Task: estimate the ML-r²SCAN result for Ag2SrZn3Ga2S8 (P1).
Answer: largest shear component of the piezoelectric strain tensor 10 pC/N

Q: What does ML-r²SCAN+rVV10 give for La4PtSe2S (P2/m)?
A: The cohesive energy E_c is 6.0 eV atom⁻¹.

Q: What does ML-r²SCAN+U shifted to the HSE06 gap give for KCr(C2O4)2·2H2O (C2/m)?
A: The V_d is 40.

Task: estimate the ML-r²SCAN result for Tl12MoSeO12 (R-3) (for T = 300 K).
Answer: heat-capacity-weighted anharmonic linewidth (% of frequency) 6.8